Machine-learning estimates, not calculations

{"formula": "A-type La2O3", "case": "1NN complex of the C-on-La substitution with Si on the O sublattice", "xc": "surrogate HSE06", "binding energy of the complex formed via C_La(+1) + Si_O(+2) → C_La–Si_O(+3) [eV]": 3.23}
{"formula": "cubic ZnSe", "case": "Y occupying one Zn site immediately neighbouring Nb on the Zn sublattice", "xc": "ML-estimated HSE06", "neutral complex dissociation energy [eV]": 0.57}
{"formula": "fluorite CaF2", "case": "substitutional Na on the Ca sublattice next to Si on the Ca site", "xc": "ML-HSE06", "defect-pair binding energy for Na_Ca(-1) + Si_Ca(-2) → Na_Ca–Si_Ca(-3) [eV]": -0.45}
{"formula": "monoclinic Ga2O3", "case": "1NN complex of Zr on the Ga sublattice with the Na-on-Ga substitution", "xc": "ML-HSE06", "binding energy (positive if they attract) (Na_Ga(-2) + Zr_Ga(+1) → Na_Ga–Zr_Ga(-1)) [eV]": 1.02}
{"formula": "crystalline InGaZnO4, with Ga and Zn ordered in rows", "case": "Si in place of one Ga atom beside La substituting for In", "xc": "ML-HSE06", "defect-pair binding energy for La_In(0) + Si_Ga(+1) → La_In–Si_Ga(+1) [eV]": 0.14}
{"formula": "baddeleyite-type HfO2", "case": "P on the Hf sublattice adjacent to an extra O atom between lattice sites", "xc": "ML-estimated HSE06", "binding energy (positive if they attract) (between neutral defects) [eV]": 2.27}
{"formula": "C", "sg": "Fd-3m", "case": "Fe on the C site next to S at a C site", "xc": "ML-predicted HSE06", "fixed-charge binding energy (q = +1) [eV]": 2.46}
{"formula": "zinc-blende SiC", "case": "Cu atom occupying a Si site beside an As_Si substitution", "xc": "estimated HSE06", "reaction energy gain for As_Si(+1) + Cu_Si(-1) → As_Si–Cu_Si(0) [eV]": 0.56}
{"formula": "theta-Al2O3", "case": "interstitial Na beside the O vacancy", "xc": "ML-HSE06", "binding energy of the neutral pair [eV]": 1.64}
{"formula": "diamond cubic Si", "case": "Na on Si's site next to interstitial F", "xc": "surrogate HSE06", "binding energy (positive if they attract) (Na_Si(0) + F_i(+1) → Na_Si–F_i(+1)) [eV]": 1.48}
{"formula": "alpha-SnO", "case": "Mg on Sn's site next to interstitial Be", "xc": "estimated HSE06", "binding energy (positive if they attract) (between neutral defects) [eV]": 1.91}
{"formula": "baddeleyite (ZrO2)", "case": "Ti on the Zr site paired with Ti replacing a Zr atom", "xc": "ML-predicted HSE06", "equilibrium binding energy at the conduction band's bottom [eV]": -0.31}
{"formula": "fluorite CeO2", "case": "nearest-neighbour pair of the Sb-on-Ce substitution and N at a site normally held by O", "xc": "ML-HSE06", "energy lowering upon pairing, N_O(+3) + Sb_Ce(+1) → N_O–Sb_Ce(+4) [eV]": 0.6}
{"formula": "hexagonal BN", "case": "complex of fluorine at a nitrogen site and tantalum at a boron site", "xc": "surrogate HSE06", "reaction energy gain for F_N(0) + Ta_B(0) → F_N–Ta_B(0) [eV]": 3.27}
{"formula": "HfZrO4", "sg": "Pc", "case": "Ba_Hf-O_i pair, an ordered alloy", "xc": "ML-HSE06", "association energy for Ba_Hf(-2) + O_i(0) → Ba_Hf–O_i(-2) [eV]": 0.82}
{"formula": "cubic Y2O3", "sg": "Ia-3", "case": "first-neighbour pair formed by substitutional Te on the O site and C at a site normally held by O", "xc": "ML-predicted HSE06", "fixed-charge binding energy (q = +2) [eV]": 1.85}